Values estimated by a neural network for possibly hypothetical materials (not first-principles results):

| formula | symmetry | case | functional | remark | result |
|---|---|---|---|---|---|
| HgMnCr2O8 | C2/m | - | ML-r2SCAN+U | - | hole effective mass 3 mₑ |
| Mn2ZrGeC | Cmcm | (010) surface | ML-r2SCAN meta-GGA | - | workfunction 4.6 eV |
| Bi6ZnNa | R3m | - | ML-HSE06 hybrid DFT | - | estimated E_g 0.0 eV |
| glassy Al0.82Ta0.09La0.09O1.59 | - | - | ML-r2SCAN with HSE06's shift | a learned potential made the glass; this method failed a lab check | estimated Tauc gap 5.6 eV |
| Nb | Im-3m | dilute solid solution of manganese | ML-r2SCAN meta-GGA | - | enthalpy of dissolution of the solute from its elemental form 0.2 eV |
| Cu9Co6Fe3GaSb2 | Cmmm | (010) surface | ML-DFT-LDA | - | workfunction 4.8 eV |
| Nb3B4(001) on MgB9N(10-11) | - | - | ML-r2SCAN+rVV10 | this method failed a lab check | ideal work of separation (W_sep) 4.0 J m⁻² |
| largely disordered Zn3W on amorphous ZrO2 | - | - | ML-r2SCAN meta-GGA | a learned potential made the glass | unrelaxed work of separation 1.7 J m⁻² |